Crystal, Theory, Remark, Hole barrier from the first layer into the second [eV]
"interface of GeSn (6.25% Sn) with ZnSeTe (25% Te), pseudomorphic on Si0.375Ge0.625(001)", ML-HSE06+SOC, this method failed a lab check, 1.2
"interface of cadmium selenide with In0.0625Al0.25Ga0.6875As0.4375Sb0.5625, pseudomorphic on In0.1875Ga0.8125P(001)", ML-HSE06+SOC, this method failed a lab check, -1.3
"interface of indium phosphide with AlAsSb (56.25% Sb), pseudomorphic on AlAs(001)", ML-HSE06+SOC, this method failed a lab check, -0.6
Al0.1875Ga0.8125As/In0.0625Al0.9375P on InP(001), ML-HSE06+SOC, this method failed a lab check, 0.7
"interface of ZnCdSe (18.75% Zn) with In0.875Ga0.125As0.4375P0.5625, pseudomorphic on Zn0.375Cd0.625Se(001)", ML-HSE06+SOC, this method failed a lab check, -0.5
"interface of indium nitride with InAlN (37.5% In), pseudomorphic on GaN(0001)", ML-HSE06+SOC, this method failed a lab check, 0.7
"interface of InAsP (93.75% P) with Al0.5Ga0.5As0.3125Sb0.6875, pseudomorphic on GaSb(001)", ML-HSE06+SOC, this method failed a lab check, -0.5
"interface of HgCdTe (31.25% Hg) with Cd0.875Mg0.125Se0.1875Te0.8125, pseudomorphic on MgTe(001)", ML-HSE06+SOC, this method failed a lab check, 0.3
In0.9375Ga0.0625As0.625P0.375/GaAs0.3125P0.6875 on AlAs0.5625Sb0.4375(001), ML-HSE06+SOC, this method failed a lab check, -0.1
In0.375Ga0.625As0.9375Sb0.0625/InP on GaSb(110), ML-HSE06+SOC, this method failed a lab check, 0.5
"interface of InGaP (12.5% In) with InGaP (50% In), pseudomorphic on GaAs0.5625P0.4375(001)", ML-HSE06+SOC, this method failed a lab check, 0.0
"interface of SiGe (59.375% Ge) with SiGe (81.25% Ge), pseudomorphic on Si0.5Ge0.5(110)", ML-HSE06+SOC, this method failed a lab check, -0.2